Estimated by a model fitted to DFT

compound  case  method  fixed-charge binding energy for W_Hf(+2) + Cu_i(+2) → W_Hf–Cu_i(+4) [eV]
monoclinic HfO2  W_Hf-Cu_i pair  surrogate HSE06  -0.71